Estimated by a model fitted to DFT

crystal, case, theory, remark, result
monoclinic HfO2, nearest-neighbor pair of Ni at a Hf site and a Ba atom occupying a Hf site, estimated HSE06, shallow levels aren't counted, +1/0 level relative to the VBM 0.59 eV
α-Al2O3, complex of a Hf_Al substitution and a Fe atom at an interstitial site, ML-HSE06, shallow levels aren't counted, ε(+1/0) measured down from the conduction band edge 1.65 eV